Estimated by a model fitted to DFT

Compound, Method, Remark, Work of separation W_sep [J m⁻²]
R-3m KTbS2(10-14) on Pm-3m BaSnO3(110), ML-estimated r2SCAN+rVV10, -, 0.88
Fm-3m HfC(100) on I4/mmm TiGa3(001), ML-estimated r2SCAN+rVV10, -, 2.4
La₂O₃(0001) [P3̄m1] with a Rb₂P₃(111) [Fmmm] overlayer, ML-estimated r2SCAN+rVV10, -, 0.44
Ti₃AlN(110) [Pm3̄m] with a SrMg(110) [Pm3̄m] overlayer, ML-estimated r2SCAN+rVV10, -, 2.19
Ir(110) [Fm3̄m] with a LaPt₂(111) [Fd3̄m] overlayer, ML-estimated r2SCAN+rVV10, -, 4.26
Ca(110) [Fm3̄m] with a Ni₃C(011̄2) [R3̄c] overlayer, ML-estimated r2SCAN+rVV10, -, 2.85
SiO₂(101) [P4₁2₁2] with a K₂SiF₆(111) [Fm3̄m] overlayer, ML-estimated r2SCAN+rVV10, -, 1.25
P63/mmc Pm(0001) on P63/m Si3N4(0001), ML-estimated r2SCAN+rVV10, this method failed a lab check: work of separation, 3.16
I4/mmm TaNi2(112) on F-43m ScPdSb(100), ML-estimated r2SCAN+rVV10, this method failed a lab check: work of separation, 3.11
Gd₂BiO₂(001) [I4/mmm] with a SrNbO₃(010) [Pnma] overlayer, ML-estimated r2SCAN+rVV10, -, 2.44
Na₂O(111) [Fm3̄m] with a GeS₂(001) [P2₁/c] overlayer, ML-estimated r2SCAN+rVV10, -, 0.38
Fm-3m Pd(110) on I4/mcm KInTe2(110), ML-estimated r2SCAN+rVV10, this method failed a lab check: work of separation, 2.08